Surrogate-model predictions

At the ML-estimated r2SCAN+rVV10 level, the Ca2SiO4(010) (Pnma)/RbSmSe2(10-14) (R-3m) interface shows a work of separation W_sep of 0.9 J m⁻².
According to ML-estimated r2SCAN+rVV10, the YSi(010) (Cmcm)/SmRh(111) (Pm-3m) interface has a work of separation W_sep of 2.8 J m⁻².
At the ML-estimated r2SCAN+rVV10 level, P63/mmc V2AlC(0001) on I4/mcm CoSn2(101) shows a work of separation W_sep of 3.5 J m⁻².
At the ML-estimated r2SCAN+rVV10 level, P42/mnm IrO2(100) on P63/m Nb3Se4(10-10) shows a work of separation W_sep of 2.1 J m⁻².
At the ML-estimated r2SCAN+rVV10 level, the SrPd2(100) (Fd-3m)/ZrRh3(100) (Pm-3m) interface shows a work of separation W_sep of 3.2 J m⁻².
According to ML-estimated r2SCAN+rVV10, the Mo2C(010) (Pbcn)/LaZn5(0001) (P6/mmm) interface has a work of separation W_sep of 3.3 J m⁻².
At the ML-estimated r2SCAN+rVV10 level, the TaSi2(10-10) (P6_422)/NbP(001) (I4_1md) interface shows a work of separation W_sep of 4.2 J m⁻².
At the ML-estimated r2SCAN+rVV10 level, the ZrTe5(010) (Cmcm)/Ru(0001) (P6_3/mmc) interface shows a work of separation W_sep of 1.5 J m⁻².